ruthenium aluminide (110)/lithium niobate-type lithium niobate (11−20)
functional: ML-r2SCAN+rVV10 with HSE06 band edges
electron barrier: 1.1 eV

orthorhombic ZnDy2S4 (Pnma, No. 62), Hf_Dy center
functional: ML-r2SCAN with HSE06 band edges
remark: further charges may be stable; 4f levels left out
transition level above valence band (+1/0): 2.7 eV

trigonal Hg3BeBa2P4 (P-3m1, No. 164)
functional: ML-evGW0
estimated band gap: 0.9 eV

(001) triclinic Ti3Zr4Li6Na6S18 surface (P-1, No. 2)
functional: ML-r2SCAN meta-GGA
work function: 1.9 eV

ZnxCd1−xSe (x = 0.375)/Hg0.125Cd0.6875Mg0.1875Se heterojunction on a (110) GaSb substrate
functional: ML-HSE06+SOC
remark: this method failed a lab check
electron barrier from the first layer into the second: 0.0 eV

hexagonal CoCrY2Si2C (P63mc, No. 186)
functional: ML-r2SCAN meta-GGA
plasma frequency: 1.9 eV

a-Si0.83Al0.17OxNy (N/(N+O) = 0.37)
functional: ML-r2SCAN meta-GGA
remark: a learned potential made the glass
static dielectric constant: 6.2

triclinic NbSe2Cl2 (P-1, No. 2), H_i center, at the chemical potential limit most favorable to the defect
functional: ML-r2SCAN+rVV10 with HSE06 band edges
remark: further charges may be stable
formation energy with Fermi level in mid gap: 1.5 eV

a-As21P45Se34
functional: ML-r2SCAN+rVV10
remark: a learned potential made the glass
formation energy: 0.1 eV/atom

(0001) hexagonal Ti4ClC3 surface (P63/mmc, No. 194)
functional: ML-r2SCAN meta-GGA
surface energy: 0.6 J/m2

monoclinic TlHBr (P21/c, No. 14)
functional: ML-r2SCAN+rVV10
electron effective mass: 0.5 m_e

interface between V3Mo and a-HfO2
functional: ML-r2SCAN meta-GGA
remark: a learned potential made the glass; this method failed a lab check
effective work function: 3.8 eV

Sc2MgCu (P4/mmm)
functional: ML-r2SCAN meta-GGA
shear modulus: 35 GPa

GaAs1−xSbx (x = 0.875)/InxGa1−xAs (x = 0.875) heterojunction on a (001) Al0.5625Ga0.4375Sb substrate
functional: ML-HSE06+SOC
remark: this method failed a lab check
hole barrier from the first layer into the second: 0.5 eV

tetragonal Rh5Ti (P4/mmm, No. 123)
functional: ML-r2SCAN meta-GGA
bulk modulus: 262 GPa

tetragonal NbLuCa2S6 (I4/mcm, No. 140)
functional: ML-r2SCAN meta-GGA
static dielectric constant: 43

In0.9375Al0.0625As0.1875P0.8125/In0.625Al0.25Ga0.125P heterojunction on a (001) GaAs substrate
functional: ML-HSE06+SOC
remark: this method failed a lab check
hole barrier from the first layer into the second: 0.4 eV

Mg9In6HgS19 (P4212)
functional: ML-r2SCAN meta-GGA
mean linear thermal expansion at 300 K: 9 ppm/K

bilayer V2Te3
functional: ML-r2SCAN+rVV10
remark: this method failed a lab check
work of separation: 0.34 J/m²

Cs4TeS (P4/mmm)
functional: ML-r2SCAN+rVV10
remark: without LO-TO splitting
highest zone-center phonon: 152 cm-1

monoclinic ZrLi4NaKO6 (C2, No. 5)
functional: ML-r2SCAN meta-GGA
electronic permittivity: 3.1

a-SiO2-ZnO (50 mol% ZnO, balance SiO2)
functional: ML-r2SCAN meta-GGA
remark: a learned potential made the glass
static dielectric constant: 7.4

Li3Ag8 (P-1), (1-30) surface
functional: ML-r2SCAN meta-GGA
work function: 3.8 eV

(11-20) rhombohedral LuMoN3O12 surface (R3c, No. 161)
functional: ML-r2SCAN meta-GGA
ionization potential: 8.3 eV